These calculated values have been blurred a little, so none is exact.

According to approximate DFT-HSE06, the binding energy (positive if they attract) (between neutral defects) for the $\mathrm{Hf_{Al}}$–$\mathrm{Hf_{Al}}$ center in AlN equals 1.76 eV.
In this work, the upper bound on the migration barrier (within the (0 1 0) plane) for migration of the C interstitial in polar orthorhombic HfO$_2$ (doubly negative) at the approximate DFT-r2SCAN level is 1.4 eV.
As for the Ga-doped a-Zr$_{0.50}$Si$_{0.50}$/Si contact (sample 3, dopant on Si site 1 in plane 3, with 4 Si neighbors), the shift of the electron barrier with approximate HSE06 (VASP, unrelaxed) comes out at about 0.71 eV.
The segregation energy from the bulk for P for Ge in plane 2 (site 2, with 4 Ge as neighbours) at a contact of amorphous Ti0.50Ge0.50 on Ge, sample 1, according to approximate r²SCAN (VASP, relaxed), is -0.18 eV.
Approximate DFT-r2SCAN puts the upper bound on the migration barrier (in all three dimensions) for vacancy-assisted diffusion of substitutional Cr on Ta sites in WC-type TaN at about 4.1 eV.
The approximate DFT-HSE06 number for the segregation energy (from the interior of GaN) of the fluorine interstitial at the interface between AlN and the GaN(0001) substrate (2.85×10¹⁴ per cm²) is about -0.54 eV.
For migration of the In interstitial in rhombohedral LaAlO$_3$ (triply positive) (remark: The lowest form distorts the whole of the smaller supercell, so paths through it had only the larger one's lighter search), the approximate DFT-r2SCAN migration barrier (in all three dimensions) is 1.51 eV.
When migration of the Si interstitial in ZnSe (doubly positive) is treated with approximate DFT-r2SCAN, the migration barrier (in all three dimensions) is 0.9 eV.
